Output of a DFT surrogate for materials that may not exist

At the ML-r2SCAN+rVV10 level, R-3m PtCoO2(01-12) on Im-3m W(100) (remark: this method failed a lab check) shows a separation work of 4.14 J m⁻².

At the ML-r2SCAN+rVV10 level, a tetragonal ZnP2(001)/orthorhombic BaTiO3(100) stack (remark: this method failed a lab check) shows a separation work of 0.92 J m⁻².

At the ML-r2SCAN+rVV10 level, an orthorhombic YF3(010)/cubic InP(110) stack (remark: this method failed a lab check) shows a separation work of 0.37 J m⁻².

At the ML-r2SCAN+rVV10 level, I-42m V3S(101) on Pnma CsPbBr3(010) (remark: this method failed a lab check) shows a separation work of 1.38 J m⁻².

According to ML-r2SCAN+rVV10, a cubic BaS(100)/TiO2(110) [P42/mnm] stack, lattice match 4 (remark: this method failed a lab check) has a separation work of 0.53 J m⁻².

According to ML-r2SCAN+rVV10, an orthorhombic Co2Si(001)/cubic TaRuSb(100) stack (remark: this method failed a lab check) has a separation work of 3.46 J m⁻².

At the ML-r2SCAN+rVV10 level, Pnma NiSi(111) on P-3m1 HfSe2(0001) (remark: this method failed a lab check) shows a separation work of 0.86 J m⁻².

At the ML-r2SCAN+rVV10 level, Pm-3m YZn(110) on F-43m InP(110) (remark: this method failed a lab check) shows a separation work of 2.12 J m⁻².

At the ML-r2SCAN+rVV10 level, a cubic HfN(100)/monoclinic La2Si2O7(001) stack (remark: this method failed a lab check) shows a separation work of 1.37 J m⁻².

At the ML-r2SCAN+rVV10 level, Fm-3m Pt(110) on P42/mnm SnO2(100), fit 3 (remark: this method failed a lab check) shows a separation work of 1.51 J m⁻².

According to ML-r2SCAN+rVV10, P21/m MoTe2(001) on I4/mmm SnF4(001) (remark: this method failed a lab check) has a separation work of 0.27 J m⁻².

According to ML-r2SCAN+rVV10, a cubic ThO2(110)/cubic Si(100) stack, lattice match 2 (remark: this method failed a lab check) has a separation work of 1.41 J m⁻².

According to ML-r2SCAN+rVV10, a cubic NaF(100)/orthorhombic FeP2(010) stack (remark: this method failed a lab check) has a separation work of 0.23 J m⁻².

At the ML-r2SCAN+rVV10 level, a hexagonal Zr3Al3C5(0001)/rhombohedral GeSb2Te4(0001) stack (remark: this method failed a lab check) shows a separation work of 1.30 J m⁻².

At the ML-r2SCAN+rVV10 level, a cubic Ag(110)/orthorhombic RuGa2(010) stack (remark: this method failed a lab check) shows a separation work of 2.33 J m⁻².

At the ML-r2SCAN+rVV10 level, P21/m NbSe3(001) on Pm-3m TbZn(100), fit 2 (remark: this method failed a lab check) shows a separation work of 3.07 J m⁻².

At the ML-r2SCAN+rVV10 level, an orthorhombic VB(010)/trigonal La2O2S(0001) stack (remark: this method failed a lab check) shows a separation work of 2.16 J m⁻².

At the ML-r2SCAN+rVV10 level, a cubic LaSn3(110)/cubic BAs(110) stack (remark: this method failed a lab check) shows a separation work of 1.32 J m⁻².

At the ML-r2SCAN+rVV10 level, a cubic Pd16S7(110)/hexagonal MgTe(10-10) stack (remark: this method failed a lab check) shows a separation work of 1.45 J m⁻².

At the ML-r2SCAN+rVV10 level, Ia-3 Pr2O3(110) on C2/c CaAl4O7(100) (remark: this method failed a lab check) shows a separation work of 1.68 J m⁻².

At the ML-r2SCAN+rVV10 level, a trigonal Ta2C(0001)/cubic Bi12SiO20(110) stack (remark: this method failed a lab check) shows a separation work of 3.55 J m⁻².

According to ML-r2SCAN+rVV10, an orthorhombic Au2O3(100)/hexagonal SrIn2P2(0001) stack (remark: this method failed a lab check) has a separation work of 3.37 J m⁻².

According to ML-r2SCAN+rVV10, an orthorhombic AuSn4(001)/hexagonal AuSn(10-10) stack (remark: this method failed a lab check) has a separation work of 1.20 J m⁻².

According to ML-r2SCAN+rVV10, Pm-3m TbHg(110) on F-43m TbNiSb(110) (remark: this method failed a lab check) has a separation work of 2.08 J m⁻².